ML-r²SCAN + spin-orbit coupling gives monoclinic Li6Br5Cl (#12) a k-linear conduction-band spin-splitting coefficient of 0.000 eV Å. ML-r2SCAN predicts that hexagonal La2CuTe2 (#194) has an elastic modulus (E) of 73 GPa. ML-r²SCAN+rVV10 and r²SCAN gives orthorhombic germanium monoxide (#31) a square of the largest thickness-shear coupling factor k of 4 %. ML-r2SCAN gives Nb2Ni3B2 (Cmmm) a largest atomic magnetic moment of 0.4 μB. ML-r²SCAN+rVV10 with HSE06 band edges gives a tellurium substitutional on iodine (Te_I) in monoclinic zirconium diiodide (#11) (in the growth limit that most favours this defect) (remark: further charges may be stable) a ΔEf(q = -1) with the Fermi energy at the VBM of 0.9 eV. ML-r2SCAN gives monoclinic BiY5S6 (#12) an electrical resistivity times electron mean free path (ρ·λ) for transport along the best axis of 35 ×10⁻¹⁶ Ω m². ML-r²SCAN+rVV10 gives Ca3BN2Br3 (R32) an elastic tensor component C33 of 58 GPa. ML-DD-r²SCANH with spin-orbit coupling gives Mg4Sr5B6N12 (P-43m) an offset of the lowest direct gap above the band gap computed with DD-r²SCANH of 0.10 eV. ML-r2SCAN predicts that monoclinic Sb7Cu3Sn4 (#12) has an interband contribution to ε2 at 5 eV of 6.1. ML-r2SCAN predicts that Ag2InAlO4 (P-3m1) (at 300 K) has a volumetric heat capacity at constant volume of 2.6 MJ/(m³ K). ML-r2SCAN gives cubic Ca4Ir7Ni6 (#229) a Poisson ratio of 0.30. ML-r²SCAN+rVV10 gives monoclinic ordered Ga2BiAs0.5P0.5 (#10) a reflectance at a wavelength of 633 nm of 48 %. ML-r²SCAN+rVV10 gives orthorhombic Sn2(BiF4)F3 (#62) an estimated band-gap deformation potential dE_g/d ln V of 1.7 eV. ML-r2SCAN predicts that tetragonal Pt9LuIn2 (#123) has an interband contribution to ε2 at 1 eV of 27. ML-r²SCAN+rVV10 gives InTe2S (I-4) (at 300 K) a median vg of heat-carrying phonons of 1.3 km s⁻¹. ML-r²SCAN + spin-orbit coupling gives triclinic C8H12BrLiO6 (#2) a bandgap (r2SCAN, SOC included) of 3.9 eV. ML-r2SCAN predicts that ScTaCo (Fmmm) has a K of 139 GPa. ML-HSE06 gives the (20-1) surface plane of monoclinic CsTlF2 (#12) (from the bulk band edges) an E_vac − E_CBM of 1.1 eV. ML-r2SCAN predicts that triclinic YAg2CoF8 (#2) has a K of 60 GPa. ML-r2SCAN gives CaBi2O4 (Cm) (at 300 K) a median mean free path (MFP) of heat-conducting phonons of 13 nm. ML-r2SCAN predicts that tetragonal TiTa5V4 (#123) has an elastic tensor component C33 of 244 GPa. ML-HSE06 + spin-orbit coupling gives the GaAsP (P content 18.75%)/InP interface grown on InP(001) an estimated band gap of GaAs0.8125P0.1875 of 0.7 eV. ML-r²SCAN+rVV10 predicts that rhombohedral As4Se2S (#166) has a Pugh's ratio B/G of 1.6. ML-r²SCAN+rVV10 with HSE06 band edges gives cubic PbS(111) on top of orthorhombic NdRhO3(100) (remark: 4f levels left out) a conduction band step from NdRhO3 to PbS of -0.9 eV. ML-r2SCAN gives tetragonal LaNi2CuGe (#129) a shear-wave speed cs of 2.0 km s⁻¹. ML-HSE06 gives high-temperature tetragonal niobium oxyphosphate an atomic volume of 13 Å³ per atom. ML-r²SCAN with HSE06 band edges predicts that a sulfur substitutional on oxygen (S_O) in cubic barium stannate (#221) (in the growth limit that most favours this defect) (remark: further charges may be stable) has a ΔEf(q = 0) with the Fermi energy at the VBM of 2.7 eV. ML-r2SCAN gives rhombohedral K2HfMg3Se6 (#146) a minimum lattice thermal conductivity of 0.55 W/(m K). ML-r2SCAN predicts that BaDy2CO5 (P4/mbm) (at 300 K) has a volumetric heat capacity at constant volume of 2.4 MJ/(m³ K). ML-r²SCAN+rVV10 predicts that tetragonal La2GeSe (#123) has a volume-normalised absorption cross-section of a small spherical particle in water over 400–700 nm of 16 μm²/μm³. ML-r2SCAN predicts that triclinic Cs4CaZnAt4N4O12 (#2) has a Poisson ratio of 0.30. ML-r2SCAN gives trigonal BaZrMoO6 (#163) (T = 300 K) a four-phonon percentage of the total scattering rate of heat-carrying phonons of 13.